A fitted model's guesses for materials that may not exist (not simulated directly).

ML-DFT (r2SCAN) run on TiWNi6 intermetallic (space group P-3m1, No. 164) finished: ωp = 3.04 eV
ML-DFT (r2SCAN) run on Fe3Ni5 (space group Cmmm) finished: ωp = 6.36 eV